Machine-learning estimates (not calculations):

According to ML-r2SCAN+rVV10 with HSE06 band edges, P63/mmc Ti2AlN(0001) on F-43m CdSe(100) (remark: this method failed a lab check) has an electron Schottky barrier of 0.13 eV.